Properties predicted by machine learning for known or invented materials (not calculations):

* molybdenum dioxide in R3m, neutral Mo vacancy, Mo-rich: ML-r²SCAN+rVV10 E$_f$ 7.3 eV
* BaRu$_2$Sn$_2$ in I4/mmm, neutral Ru vacancy, Ru-rich: ML-DFT-r2SCAN E$_f$ 0.2 eV
* Ca$_2$Cd$_2$As$_2$O in P6$_3$/mmc, neutral Ca vacancy, Ca-rich: ML-DFT-r2SCAN E$_f$ 4.8 eV
* BaSr$_3$Mn$_4$O$_{12}$ in P$\bar{6}$m2, neutral O vacancy, O-rich: ML-r²SCAN+U E$_f$ 2.7 eV
* Cu$_3$Au in Pm$\bar{3}$m, neutral Au vacancy, Au-rich: ML-DFT-r2SCAN E$_f$ 1.6 eV
* Ta4N5 in I4/m, neutral N vacancy, N-rich: ML-DFT-r2SCAN E$_f$ 2.8 eV
* Cu2Pd3Ge in P21, neutral Pd vacancy, Pd-rich: ML-DFT-r2SCAN E$_f$ 1.2 eV
* FePd3Al4 in R3, neutral Fe vacancy, Fe-rich: ML-DFT-r2SCAN E$_f$ 0.5 eV
* Nb$_7$Fe$_2$Sn$_3$B$_3$C$_2$ in P6$_3$/mmc, neutral B vacancy, B-rich: ML-DFT-r2SCAN E$_f$ 2.1 eV
* PrBi$_2$ in P6/mmm, neutral Bi vacancy, Bi-rich: ML-DFT-r2SCAN E$_f$ 0.5 eV
* BaTiN₂ in #62, neutral V(N), N-rich: ML-DFT-r2SCAN E$_f$ 3.0 eV
* La3Ni2Pt2In4 in Immm, neutral In vacancy, In-rich: ML-DFT-r2SCAN E$_f$ 1.6 eV
* TiMoB$_4$ in Cmmm, neutral Ti vacancy, Ti-rich: ML-DFT-r2SCAN E$_f$ 3.2 eV
* nickel(II) phosphate in P$\bar{1}$, neutral P vacancy, P-rich: ML-DFT-r2SCAN E$_f$ 11.8 eV
* Mn$_2$Ni$_5$Ge in P4/mmm, neutral Ge vacancy, Ge-rich: ML-DFT-r2SCAN E$_f$ 2.3 eV
* YIrMg in Pnma, neutral Ir vacancy, Ir-rich: ML-DFT-r2SCAN E$_f$ 2.2 eV
* gold in Fm$\bar{3}$m, neutral Au vacancy, Au-rich: ML-DFT-r2SCAN E$_f$ 0.5 eV
* MoGaGe in P6$_1$22, neutral Ga vacancy, Ga-rich: ML-DFT-r2SCAN E$_f$ 1.6 eV
* CaZr3N4 in Pm-3m, neutral N vacancy, N-rich: ML-DFT-r2SCAN E$_f$ 3.8 eV
* Mg2NiB6 in Pbam, neutral B vacancy, B-rich: ML-DFT-r2SCAN E$_f$ 1.9 eV
* Mn$_5$Fe$_5$Pt$_6$CN in P2/m, neutral Fe vacancy, Fe-rich: ML-DFT-r2SCAN E$_f$ 1.2 eV
* La6PSeS3Cl in F222, neutral S vacancy, S-rich: ML-DFT-r2SCAN E$_f$ 5.2 eV
* Sr$_2$MgTl$_4$In$_2$Se$_{12}$ in I$\bar{4}$, neutral Se vacancy, Se-rich: ML-r²SCAN+rVV10 E$_f$ 0.9 eV
* Mg$_2$TiAlB$_8$ in P6/mmm, neutral B vacancy, B-rich: ML-DFT-r2SCAN E$_f$ 2.3 eV